# Output of a DFT surrogate for real and hypothetical materials (not calculations)

amorphous Si65Al35 oxynitride with 30% N by ML-r2SCAN+rVV10 (remark: a learned potential made the glass) => Young's modulus E 140 GPa